Surrogate-model predictions

Task: estimate the ML-HSE06 result for interstitial Be next to interstitial O in monoclinic HfO2 [P21/c].
Answer: binding energy (positive if they attract) (Be_i(0) + O_i(-2) → Be_i–O_i(-2)) 0.43 eV

Q: What does ML-estimated HSE06 give for a nearest-neighbor pair of Zn substituting for C and O replacing a C atom in beta-SiC (remark: shallow levels aren't counted)?
A: The transition level above valence band (+2/+1) is 0.34 eV.